Surrogate-model predictions

With ML-predicted HSE06, we obtain for a P_Ti substitution next to the O vacancy in anatase TiO2 (I41/amd) an association energy for P_Ti(-1) + v_O(+2) → P_Ti–v_O(+1) of 0.76 eV.
Calculations on the nearest-neighbour configuration of Na substituting for Zr and the Si-on-Hf substitution in Hf0.5Zr0.5O2 in hafnia's polar orthorhombic form, with Hf and Zr in alternate (001) planes with surrogate HSE06 yield a binding energy of the 0 complex of 1.28 eV.
With surrogate HSE06, we obtain for substitutional As on the Ga sublattice next to a V_Ga vacancy in wurtzite GaN (P63mc) an energy lowering upon pairing, As_Ga(+2) + v_Ga(0) → As_Ga–v_Ga(+2) of 0.75 eV.
Calculations on an interstitial F atom as a nearest neighbour of an extra O atom between lattice sites in β-Ga2O3 with ML-estimated HSE06 yield a fixed-charge binding energy (q = 0) of 1.04 eV.